Properties predicted by machine learning for real and hypothetical materials (not calculations):

ML-r2SCAN predicts that La₂NiSi₂ (lanthanum nickel silicide) in Cmcm has a G-modulus of 36.1 GPa.